Surrogate-model predictions

When cubic ZrMo2(100) on a cubic ScB12(100) substrate is calculated with estimated r2SCAN+rVV10, the interfacial work of separation is 5.85 J m-2.
We ran estimated r2SCAN+rVV10 on cubic RbF(100) on a cubic PtP2(100) substrate and found that its interfacial work of separation is 0.28 J m-2.
We ran estimated r2SCAN+rVV10 on cubic Y2C3(100) on a hexagonal Os(10-10) substrate and found that its interfacial work of separation is 3.24 J m-2.
When TaSi2(0001) with a Nb(110) overlayer is calculated with estimated r2SCAN+rVV10 (remark: this method has passed no lab check, and failed one on pairs that react), the interfacial work of separation is 4.83 J m-2.
We ran estimated r2SCAN+rVV10 on cubic SmRh(100) on a cubic ZnTe(100) substrate (remark: this method failed a lab check: work of separation) and found that its interfacial work of separation is 2.04 J m-2.
We ran estimated r2SCAN+rVV10 on cubic ScPd3(100) on an orthorhombic AuSn4(010) substrate and found that its interfacial work of separation is 2.71 J m-2.
We ran estimated r2SCAN+rVV10 on monoclinic TaSb2(20-1) on a hexagonal MoTe2(0001) substrate (remark: this method failed a lab check: work of separation) and found that its interfacial work of separation is 0.37 J m-2.
We ran estimated r2SCAN+rVV10 on trigonal MgAl2C2(10-11) on a tetragonal CaMoO4(101) substrate and found that its interfacial work of separation is 1.32 J m-2.
We ran estimated r2SCAN+rVV10 on MgO(001) with a Sr(111) overlayer (remark: this method failed a lab check: a work of adhesion's change between two substrates) and found that its interfacial work of separation is 0.27 J m-2.
When cubic LaSb(100) on a cubic Mo3Al2C(100) substrate is calculated with estimated r2SCAN+rVV10, the interfacial work of separation is 2.28 J m-2.
When cubic PdAs2(111) on a tetragonal Th2N2Te(102) substrate is calculated with estimated r2SCAN+rVV10 (remark: this method failed a lab check: work of separation), the interfacial work of separation is 1.26 J m-2.
We ran estimated r2SCAN+rVV10 on Fm-3m La(110) on Pca21 ZrO2(100) (remark: this method failed a lab check: work of separation) and found that its interfacial work of separation is 1.46 J m-2.